Surrogate-model predictions for possibly hypothetical materials (not simulated directly):

Formula & Symmetry & Case & Method & Surface energy σ [J/m2] \\
\hline
(01-14) trigonal Mg2ZnTeSe2 surface & No. 156 & - & ML-r²SCAN+rVV10 & 0.54 \\
(001) orthorhombic Pd2Cu surface & No. 62 & - & ML-r2SCAN & 1.70 \\
(10-12) trigonal Mg4Ta2O9 surface & No. 165 & - & ML-r2SCAN & 1.33 \\
TaSn & P4/mmm & (100) surface & ML-r2SCAN & 1.14 \\
(11-21) hexagonal Cu2Ge surface & No. 189 & - & ML-r2SCAN & 0.76 \\
Zr2Pd2AlBi & I-42d & (101) surface & ML-r2SCAN & 1.55 \\
Ta4Sr3Zr7Ir8Cu3Se6Sb4 & Pm & (10-1) surface & ML-r2SCAN & 1.10 \\
(211) tetragonal O3CrH7 surface & No. 136 & - & ML-r2SCAN & 0.38 \\
(001) tetragonal GaBAs2 surface & No. 122 & - & ML-r²SCAN+rVV10 & 1.26 \\
(103) tetragonal Pt2ZrAl surface & No. 86 & - & ML-r2SCAN & 1.81 \\
Bi2Se2O & R-3m & (0001) surface & ML-r²SCAN+D4 & 0.10 \\
(201) monoclinic Cs3Rb9H4Se8 surface & No. 12 & - & ML-r²SCAN+rVV10 & 0.27 \\